Estimated by a model fitted to DFT

Task: estimate the estimated HSE06 result for the Ti_Al-Sn_Al complex in alpha-aluminum(III) oxide in R-3c.
Answer: binding energy (positive if they attract) (Sn_Al(0) + Ti_Al(0) → Sn_Al–Ti_Al(0)) 0.56 eV

Task: estimate the ML-HSE06 result for the Ca_La-B_La complex in hexagonal lanthanum sesquioxide in P-3m1.
Answer: binding energy (positive if they attract) (Fermi level at the conduction band's bottom) -0.18 eV

Task: estimate the surrogate HSE06 result for the vanadium interstitial next to Pt at a substitutional site in c-elemental silicon.
Answer: binding energy (positive if they attract) (Pt_Si(0) + vanadium_i(+2) → Pt_Si–vanadium_i(+2)) 0.85 eV

Task: estimate the surrogate HSE06 result for the H_i-Fe_B complex in hexagonal boron nitride (remark: shallow levels aren't counted).
Answer: transition level above valence band (+1/0) 1.29 eV

Q: What does ML-HSE06 give for C on O's site next to interstitial Li in alpha-quartz SiO2 in P3221?
A: The binding energy (positive if they attract) (Fermi level at mid-gap) is 0.57 eV.

Task: estimate the ML-predicted HSE06 result for Li on Ga's site next to Y on Ga's site in wurtzite GaN in P63mc.
Answer: binding energy (positive if they attract) (Fermi level at the valence band's top) 0.41 eV

Task: estimate the ML-HSE06 result for Al on Hf's site next to interstitial Cr in HfZrO4 in Pc (an ordered alloy).
Answer: binding energy (positive if they attract) (Al_Hf(-1) + Cr_i(+3) → Al_Hf–Cr_i(+2)) 1.78 eV

Q: What does ML-HSE06 give for Be on Ti's site next to Ca on Ti's site in rutile TiO2 in P42/mnm (remark: shallow levels aren't counted)?
A: The transition level above valence band (0/-1) is 0.67 eV.